A fitted model's guesses for possibly hypothetical materials

Mg3Be3Cd10Sb8Te8 (space group P1) by ML-HSE06 → predicted band gap 1.3 eV
AgCrHfSe4 (space group Imma) by ML-HSEsol → predicted band gap 1.1 eV
AlCr3Se6 (space group P3m1, #156) by ML-HSE06 → predicted band gap 1.0 eV
U2CTeAs (space group P3m1, #156) by ML-HSE06 → predicted band gap 0.0 eV
Mg12Zn3AlSe16 (space group R3m, #160) by ML-HSE06 → predicted band gap 1.2 eV
BaCu2O3 (space group Cmmm, #65) by ML-HSE06 → predicted band gap 3.0 eV
Rh2NiO4 (space group C2/m, #12) by an ML model of an optimally tuned hybrid with spin-orbit coupling → predicted band gap 2.4 eV
Tl2PdI5 (space group Cmcm, #63) by ML-HSE06 → predicted band gap 0.0 eV
Ca8Mn8HfGe7O32 (space group Cm, #8) by ML-HSE06 → predicted band gap 3.1 eV
BiGaO3 (space group R3m, #160) by ML-HSE06 → predicted band gap 4.0 eV
Rb3Sc3HfSe8 (space group R-3m, #166) by ML-HSE06 → predicted band gap 2.0 eV
Ba(OH)Br (space group C2/m, #12) by an ML model of an optimally tuned hybrid with spin-orbit coupling → predicted band gap 7.3 eV
Ti2Hg2SeO8 (space group R3, #146) by ML-HSE06 → predicted band gap 2.8 eV
Na5AuO3 (space group Ibam, #72) by ML-HSE06 → predicted band gap 3.0 eV
W5Mo2Te14 (space group Ama2, #40) by ML-HSE06 → predicted band gap 1.2 eV
Mg9Nb16N48 (space group Fmmm, #69) by ML-HSE06 → predicted band gap 0.0 eV
BLuSr4O7 (space group Cc, #9) by ML-HSE06 → predicted band gap 5.0 eV
C8H16LiNO (space group P-1) by ML-HSE06 → predicted band gap 5.2 eV
RaCr2Se7 (space group C2/c, #15) by ML-HSE06 → predicted band gap 1.0 eV
CuRhO (space group P4/nmm) by ML-HSE06 → predicted band gap 0.0 eV
Ge3Y2Te3 (space group R-3, #148) by ML-G0W0 with spin-orbit coupling → predicted band gap 0.8 eV
NaNp5S8 (space group I-4, #82) by ML-HSE06 → predicted band gap 1.8 eV
Ca2InGa2Ge3O12F (space group P21/m, #11) by ML-G0W0 with spin-orbit coupling → predicted band gap 5.5 eV
Cd3IrO6 (space group Ia-3) by ML-HSE06 → predicted band gap 1.6 eV